Compound, Symmetry, Theory, Result
MgNi2O3, Immm, ML-HSE06, electronic contribution to the dielectric constant 4.2
Ge6N8Ra, Imm2, ML-HSE06, electronic contribution to the dielectric constant 4.8
barium aluminum oxide BaAl2O4, P-31m, ML-r2SCANh, electronic contribution to the dielectric constant 2.8
As7Hg8K7P2, P-1, ML-HSE06, electronic contribution to the dielectric constant 9
Ac2S3, Pnma, ML-r²SCAN, electronic contribution to the dielectric constant 6.1
magnesium zinc cadmium sulfide Mg9ZnCd2S12, P4/ncc, "ML-HSE06, on the structure from r2SCAN+rVV10", electronic contribution to the relative permittivity at the HSE06 level 4.6
titanium tin oxide TiSn2O6, P42/mnm, ML-r²SCAN, ε_elec from r2SCAN 4.9
sodium indium protactinium bromide NaInPaBr6, Pm, "ML-HSE06, on the structure from r2SCAN+rVV10", electronic contribution to the relative permittivity at the HSE06 level 3.4
MnPdSO6, P-31c, ML-HSE06, electronic contribution to the dielectric constant 5.9
Cu2Ge3Te8, P4332, ML-r2SCAN0, electronic contribution to the dielectric constant 14
lithium silver sulfide Li4Ag2S3, Fm-3m, ML-r²SCAN, electronic contribution to the dielectric constant 5.1
Co3Ga4(AsO4)6, P-1, "ML-HSE06, on the structure from r2SCAN+U", electronic contribution to the dielectric constant 3.4
Ba7Ti(GdO3)6, R-3, ML-r²SCAN, electronic contribution to the dielectric constant 4.2
zinc tantalum oxide Zn4Ta2O9, P-3c1, ML-r²SCAN, electronic contribution to the dielectric constant 4.5
MgMnO2P2Y2, P4/mmm, ML-r²SCAN, electronic contribution to the dielectric constant 9
CsBaBi, P-62m, "ML-HSE06, on the structure from r2SCAN+rVV10", electronic contribution to the relative permittivity at the HSE06 level 7.6
BrCl10Rb4Sc, Pm, ML-r²SCAN, ε_elec from r2SCAN 2.8
Al6Bi2Ca2Ga2O21Pd2, P-1, ML-r2SCAN+U and HSE06, electronic contribution to the dielectric constant 4.2
FeO10P3Pd, C2/c, ML-r²SCAN, ε_elec from r2SCAN 3.6
thallium gallium sulfide TlGaS2, Cc, ML-r²SCAN, ε_elec from r2SCAN 6.6
Al6Ba3O16Si2, C2221, ML-r²SCAN, electronic contribution to the dielectric constant 2.7
thallium sodium lithium oxide Tl4NaLi3O4, Cm, ML-r²SCAN, ε_elec from r2SCAN 6.4
strontium calcium lutetium oxide SrCaLu2O5, Pbam, ML-r²SCAN, ε_elec from r2SCAN 3.9
zirconium tin oxide ZrSn2O6, P-31m, ML-HSE06, electronic contribution to the dielectric constant 4.0